{"compound": "MgHf2ZrS4", "space_group": "Imma", "method": "ML-r²SCAN", "reflectance (550 nm) [%]": 60.3}
{"compound": "Li2Ni5Ir2", "space_group": "P-1", "method": "ML-r²SCAN", "interband ε2 (1.25 eV)": 43.7}
{"compound": "Ag15In4Hg", "space_group": "R-3c", "method": "ML-r²SCAN", "volume [Å³/atom]": 18.4}
{"compound": "La3Ag4Zn2", "space_group": "C2/m", "method": "ML-r²SCAN", "absorption of a small sphere in water (700 to 1350 nm) [μm²/μm³]": 4.00}
{"compound": "Li2Ca(CO3)2", "space_group": "R-3", "method": "ML-r2SCAN + spin-orbit coupling", "valence spin splitting [meV]": 0.00}
{"compound": "Gd2FeO6", "space_group": "P212121", "system": "(001) surface", "method": "ML-r²SCAN", "estimated gap at face [eV]": 0.31}
{"compound": "Rb2AgSbO4", "space_group": "P4/mmm", "method": "ML-r²SCAN", "total infrared intensity [km/mol]": 3913}
{"compound": "Zr3O3N2", "space_group": "Cmcm", "method": "ML-r²SCAN", "hole polaron binding [meV]": 185}